The following values are all machine-learning estimates of the named functional's results, rather than calculations or measurements. Some random noise has been added.

Going by ML-estimated r2SCAN+rVV10, the relaxed work of separation (impurity left on the energetically preferred surface) for Al3Sc(111) deposited over 14.1 atoms of Al per square nanometre on Al-ended Ta2AlC(0001) (211 MAX structure) (remark: this method has passed no lab check, and failed one on pairs that react) should be 2.4 J/m2.
Result for a single As atom replacing Ga as a nearest neighbour of Mo occupying one Ga site in β-Ga2O3, ML-estimated HSE06 level, complex binding energy (sum of the two neutral formation energies minus that of the neutral pair): about 0.3 eV.
With the ML-estimated HSE06 functional, the neutral-pair binding energy (positive when the pair is more stable than its separate neutral parts) for the 1NN complex of the Zn-on-W substitution with a single Hf interstitial in WSe2 (P63/mmc) works out to about 4.81 eV.
System: an extra H atom between lattice sites at the Ge(111) face beneath a layer of Rh2Ge (remark: an idealized interface); functional: ML-estimated r2SCAN; interface segregation energy: -1.6 eV.
The ML-estimated HSE06 pairwise binding energy for a single Ga atom replacing Ge immediately neighbouring Ru occupying one Si site in SiGe, ordered as zinc blende (the real alloy is random) (remark: all defects neutral) is -0.03 eV.
For Pd substituting for Zn in the first coordination shell of N substituting for Te in zinc-blende ZnTe, the neutral-state binding energy at the ML-estimated HSE06 level of theory is 1.17 eV.
